Values estimated by a neural network for materials that may not exist (not first-principles results).

| formula | method | remark | ε_s |
|---|---|---|---|
| amorphous Sn40W39Ta12Si9 oxide | ML-r2SCAN | a learned potential made the glass | 11.2 |